## orthorhombic Ba<sub>2</sub>NiPtO<sub>6</sub> [Pmn2<sub>1</sub>]
ML-r²SCAN+U results
conduction-band effective mass: 5.7 m0